Estimates for ideal, clean interfaces

Im-3m Nb(110) on Pn-3m Ag2O(100) | ML-estimated r²SCAN+rVV10 (remark: this method failed a lab check: work of separation) | work of separation: 5.07 J/m²
rhombohedral ScAlCO (01-12) with a hexagonal thulium (10-11) overlayer | ML-estimated r²SCAN+rVV10 (remark: this method failed a lab check: work of separation) | work of separation: 2.42 J/m²
monoclinic CuAl (10-1) with a trigonal silicon ditelluride (01-11) overlayer | ML-estimated r²SCAN+rVV10 | work of separation: 1.31 J/m²
I4/mmm WSi2(001) on P-6m2 InSe(0001) | ML-estimated r²SCAN+rVV10 (remark: this method failed a lab check: work of separation) | work of separation: 0.42 J/m²
interface between niobium (110) and yttrium fluoride (111) | ML-estimated r²SCAN+rVV10 (remark: this method failed a lab check: a work of adhesion's change between two substrates) | work of separation: 0.95 J/m²
orthorhombic potassium triselenide (110) with a cubic PtSn2 (110) overlayer | ML-estimated r²SCAN+rVV10 (remark: this method failed a lab check: work of separation) | work of separation: 0.54 J/m²
tetragonal magnesium fluoride (100) with a cubic sodium (110) overlayer | ML-estimated r²SCAN+rVV10 (remark: this method failed a lab check: work of separation) | work of separation: 0.43 J/m²
cubic hafnium carbide (100) with a hexagonal hafnium (0001) overlayer | ML-estimated r²SCAN+rVV10 | work of separation: 3.16 J/m²
rhombohedral GST124 (0001) with a cubic PrPt2 (111) overlayer | ML-estimated r²SCAN+rVV10 (remark: this method failed a lab check: work of separation) | work of separation: 1.86 J/m²
Pnma LaYO3(100) on Pnma SrZrO3(001) | ML-estimated r²SCAN+rVV10 | work of separation: 2.71 J/m²
cubic tantalum (111) with a tetragonal ruthenium dioxide (101) overlayer | ML-estimated r²SCAN+rVV10 | work of separation: 5.49 J/m²
orthorhombic scandium aluminate (100) with a tetragonal niobium phosphide (001) overlayer | ML-estimated r²SCAN+rVV10 (remark: this method failed a lab check: work of separation) | work of separation: 1.92 J/m²